Surrogate-model predictions

We ran ML-estimated r2SCAN+rVV10 on the Os(0001)/FeB-structured TiSi(110) interface (remark: this method has passed no lab check, and failed one on pairs that react) and found that its interfacial work of separation is 4.15 J/m².
We ran ML-estimated r2SCAN+rVV10 on cubic ScAl3(110) on an orthorhombic CoGe2(111) substrate and found that its interfacial work of separation is 2.59 J/m².
We ran ML-estimated r2SCAN+rVV10 on the Pt(001)/ZrO2(210) (polar orthorhombic hafnia type) interface (remark: this method failed a lab check: a work of adhesion's change between two substrates) and found that its interfacial work of separation is 1.73 J/m².
When cubic LaTe(100) on a hexagonal CuS(0001) substrate is calculated with ML-estimated r2SCAN+rVV10, the interfacial work of separation is 2.27 J/m².
When Fm-3m InTe(110) on Pnma BaCu2Se2(001) is calculated with ML-estimated r2SCAN+rVV10 (remark: this method failed a lab check: work of separation), the interfacial work of separation is 1.11 J/m².
When cubic SrTiO3(100) on an orthorhombic RuAs2(101) substrate is calculated with ML-estimated r2SCAN+rVV10, the interfacial work of separation is 1.07 J/m².
When orthorhombic Fe3C(010) on a C15 YNi2(111) substrate is calculated with ML-estimated r2SCAN+rVV10, the interfacial work of separation is 3.55 J/m².
We ran ML-estimated r2SCAN+rVV10 on Cmcm FeAl6(001) on P42/nmc ZrO2(101) (remark: this method failed a lab check: work of separation) and found that its interfacial work of separation is 1.43 J/m².
We ran ML-estimated r2SCAN+rVV10 on tetragonal CaHCl(001) on a defect chalcopyrite ZnAl2Se4(100) substrate and found that its interfacial work of separation is 0.21 J/m².
When cubic MgAg(110) on a rhombohedral ZrCl2(0001) substrate is calculated with ML-estimated r2SCAN+rVV10 (remark: this method failed a lab check: work of separation), the interfacial work of separation is 0.22 J/m².
We ran ML-estimated r2SCAN+rVV10 on orthorhombic Cu2SnTe3(010) on a hexagonal Nb3S4(10-10) substrate and found that its interfacial work of separation is 1.2 J/m².
When Fm-3m Na2O(110) on P41212 SiO2(100) is calculated with ML-estimated r2SCAN+rVV10, the interfacial work of separation is 3.26 J/m².
When rutile IrO2(100) on an α-V2C(111) substrate is calculated with ML-estimated r2SCAN+rVV10, the interfacial work of separation is 5.23 J/m².
When pyrite-type PdSb2(110) on a thortveitite-type In2Si2O7(110) substrate is calculated with ML-estimated r2SCAN+rVV10 (remark: this method failed a lab check: work of separation), the interfacial work of separation is 0.86 J/m².
When bcc Ta(110) on a hexagonal BaNiO3(11-20) substrate is calculated with ML-estimated r2SCAN+rVV10 (remark: this method failed a lab check: work of separation), the interfacial work of separation is 4.92 J/m².
When hexagonal VP(10-10) on an orthorhombic CaTi2O4(001) substrate is calculated with ML-estimated r2SCAN+rVV10, the interfacial work of separation is 1.42 J/m².